ordered Hf0.75Ti0.25O2 (P-1), Ta at the Hf position (Ta_Hf)
functional: an ML model of the study of a defect (r2SCAN, against HSE06's band edges)
remark: further charges may be stable
defect's formation energy in mid-gap, under the growth that favours it: -0.9 eV